* Ta9Nb7C12N6 (space group P-31m): ML-r2SCAN estimated band gap 0.00 eV